Rough figures, taken from calculations and perturbed at random.

Estimated energy difference ΔE (Si site in the bulk-like region of Si0.5Ge0.5 minus main interfacial site) for In in place of Ge or Si at the interface of Si0.5Ge0.5 on Ge(001) (1.55×10¹⁴ per cm²) (remark: the alloy is an ordered stand-in) (approximate r2SCAN): about 0.16 eV.
If approximate HSE06 is used for Be_Si at the GaP/Si(001) heterointerface (1.69×10¹⁴ per cm²), the resulting site energy w.r.t. the main interface site (substitutional, bulk-like Si) is about 1.17 eV.
The value we adopt for the approximate r2SCAN energy difference ΔE (Si site in the bulk-like region of Si0.25Ge0.75 minus main interfacial site) of Ge on (001)-oriented Si0.25Ge0.75 with Al occupying Ge or Si lattice sites at the interface (1.59×10¹⁴ per cm²) (remark: the alloy is an ordered stand-in) is about 0.14 eV.
The approximate r2SCAN prediction for the total energy with the impurity replacing P in the fourth atomic layer of InP minus that with it at the main interface site of substitutional Se on the As or P site at the In0.5Ga0.5As/InP(001) heterointerface (1.43×10¹⁴ per cm²) is 0.1 eV.
Here the relative energy when substituting for As in the first In0.5Al0.5As atomic layer (main interface site = 0) for substitutional C on the As or P site at the In0.5Al0.5As/InP(001) heterointerface (1.43×10¹⁴ per cm²) is given by approximate r2SCAN as 0.02 eV.
The table lists the approximate r2SCAN solute energy relative to the main interface site (substituted for Ge, second atomic layer on the Si0.75Ge0.25 side) for the Si-on-Si0.75Ge0.25(001) heterojunction with As incorporated on an interfacial Ge or Si lattice site (1.66×10¹⁴ per cm²) (remark: the alloy is an ordered stand-in) as 0.0 eV.
